A fitted model's guesses for possibly hypothetical materials (not calculations):

Task: estimate the ML-r2SCAN+rVV10 result for a stack of two LuHI monolayers (remark: this method failed a lab check).
Answer: work of separation 0.247 J/m²

Task: estimate the ML-r2SCAN+rVV10 result for bilayer Mn3Te4 (remark: this method failed a lab check).
Answer: work of separation 0.505 J/m²

Q: What does ML-r2SCAN+rVV10 give for a stack of two ZnBr₂ monolayers (remark: this method failed a lab check)?
A: The work of separation is 0.189 J/m².

Task: estimate the ML-r2SCAN+rVV10 result for a stack of two InSI monolayers (remark: this method failed a lab check).
Answer: work of separation 0.208 J/m²

Q: What does ML-r2SCAN+rVV10 give for a stack of two Ti₂PSe₂ monolayers (remark: this method failed a lab check)?
A: The work of separation is 0.374 J/m².

Task: estimate the ML-r2SCAN+rVV10 result for a stack of two CuTeI monolayers (remark: this method failed a lab check).
Answer: work of separation 0.297 J/m²

Task: estimate the ML-r2SCAN+rVV10 result for bilayer NbI2S2 (remark: this method failed a lab check).
Answer: work of separation 0.234 J/m²

Task: estimate the ML-r2SCAN+rVV10 result for two-layer iodine (remark: this method failed a lab check).
Answer: work of separation 0.235 J/m²

Task: estimate the ML-r2SCAN+rVV10 result for a stack of two CaMgP₂S₆ monolayers (remark: this method failed a lab check).
Answer: work of separation 0.209 J/m²

Task: estimate the ML-r2SCAN+rVV10 result for a stack of two HfNI monolayers (remark: this method failed a lab check).
Answer: work of separation 0.277 J/m²

Q: What does ML-r2SCAN+rVV10 give for a stack of two FeC₂N₂Se₂ monolayers (remark: this method failed a lab check)?
A: The work of separation is 0.226 J/m².

Q: What does ML-r2SCAN+rVV10 give for a stack of two Li₂MoS₄ monolayers (remark: this method failed a lab check)?
A: The work of separation is 0.193 J/m².

Task: estimate the ML-r2SCAN+rVV10 result for a stack of two ZrF₄ monolayers (remark: this method failed a lab check).
Answer: work of separation 0.452 J/m²

Task: estimate the ML-r2SCAN+rVV10 result for a stack of two ScP₂S₇ monolayers (remark: this method failed a lab check).
Answer: work of separation 0.221 J/m²

Q: What does ML-r2SCAN+rVV10 give for bilayer TlAuI4 (remark: this method failed a lab check)?
A: The work of separation is 0.245 J/m².

Task: estimate the ML-r2SCAN+rVV10 result for bilayer YTe2S (remark: this method failed a lab check).
Answer: work of separation 0.390 J/m²

Task: estimate the ML-r2SCAN+rVV10 result for a stack of two MoZnTeO₆ monolayers (remark: this method failed a lab check).
Answer: work of separation 0.539 J/m²

Q: What does ML-r2SCAN+rVV10 give for a stack of two FeSe₂ monolayers (remark: this method failed a lab check)?
A: The work of separation is 0.422 J/m².

Task: estimate the ML-r2SCAN+rVV10 result for a stack of two ScBr₃ monolayers (remark: this method failed a lab check).
Answer: work of separation 0.179 J/m²

Task: estimate the ML-r2SCAN+rVV10 result for a stack of two LuSe₃ monolayers (remark: this method failed a lab check).
Answer: work of separation 0.385 J/m²

Task: estimate the ML-r2SCAN+rVV10 result for a stack of two PtBr₄ monolayers (remark: this method failed a lab check).
Answer: work of separation 0.235 J/m²

Q: What does ML-r2SCAN+rVV10 give for bilayer ZrSe (remark: this method failed a lab check)?
A: The work of separation is 0.483 J/m².

Task: estimate the ML-r2SCAN+rVV10 result for a stack of two NbOF₃ monolayers (remark: this method failed a lab check).
Answer: work of separation 0.341 J/m²

Task: estimate the ML-r2SCAN+rVV10 result for a stack of two Ti₂PTe₂ monolayers (remark: this method failed a lab check).
Answer: work of separation 0.371 J/m²

Q: What does ML-r2SCAN+rVV10 give for a stack of two FeBr₃ monolayers (remark: this method failed a lab check)?
A: The work of separation is 0.202 J/m².

Q: What does ML-r2SCAN+rVV10 give for a stack of two InTeI monolayers (remark: this method failed a lab check)?
A: The work of separation is 0.197 J/m².

Task: estimate the ML-r2SCAN+rVV10 result for the 3R-PdS₂ bilayer (remark: this method failed a lab check).
Answer: work of separation 0.400 J/m²

Q: What does ML-r2SCAN+rVV10 give for a stack of two TcCl₃ monolayers (remark: this method failed a lab check)?
A: The work of separation is 0.226 J/m².

Task: estimate the ML-r2SCAN+rVV10 result for a stack of two GeP₂S₆ monolayers (remark: this method failed a lab check).
Answer: work of separation 0.259 J/m²

Task: estimate the ML-r2SCAN+rVV10 result for bilayer Ta2S (remark: this method failed a lab check).
Answer: work of separation 0.622 J/m²

Q: What does ML-r2SCAN+rVV10 give for a stack of two CaBr₂ monolayers (remark: this method failed a lab check)?
A: The work of separation is 0.173 J/m².

Q: What does ML-r2SCAN+rVV10 give for bilayer Nb3SO7 (remark: this method failed a lab check)?
A: The work of separation is 0.380 J/m².